Surrogate-model predictions

| formula | method | remark | work of separation [J/m²] |
|---|---|---|---|
| Ga (010)/orthorhombic perovskite-type CaSnO3 (001) stack | estimated r2SCAN+rVV10 | this method failed a lab check: a work of adhesion's change between two substrates | 1.52 |
| F-43m SiC(110) on Pbcm CaNb2O4(010) | estimated r2SCAN+rVV10 | - | 1.27 |
| YGe (010) (Cmcm) on a VIr3 (100) (Pm-3m) substrate | estimated r2SCAN+rVV10 | - | 4.03 |
| V3Ge (111) (Pm-3n) on a PtAl (111) (P213) substrate | estimated r2SCAN+rVV10 | - | 4.81 |
| AlN (11-20) (P63mc) on an InGaN2 (010) (Pmc21) [wurtzite (10-10)] substrate | estimated r2SCAN+rVV10 | - | 2.05 |
| ScPdSb (110) (F-43m) on an YNiBi (100) (F-43m) substrate | estimated r2SCAN+rVV10 | - | 1.83 |
| P63/mmc Sm(0001) on Pnma Ru4Si3(001) | estimated r2SCAN+rVV10 | - | 3.79 |
| ErMg (111) (Pm-3m) on a V3Si (110) (Pm-3n) substrate | estimated r2SCAN+rVV10 | - | 3.26 |
| ScTaO4 (11-1) (P2/c) on a Ba2ZnAs2 (010) (Ibam) substrate | estimated r2SCAN+rVV10 | - | 0.75 |
| SrMoO4 (001) (I41/a) on a ZnGa2S4 (100) (I-4) substrate | estimated r2SCAN+rVV10 | - | 0.32 |
| HfC (100) (Fm-3m) on a RbLaSe2 (10-14) (R-3m) substrate | estimated r2SCAN+rVV10 | this method failed a lab check: work of separation | 0.61 |
| Ca (111)/rock salt-type KCl (001) stack | estimated r2SCAN+rVV10 | this method failed a lab check: a work of adhesion's change between two substrates | 0.22 |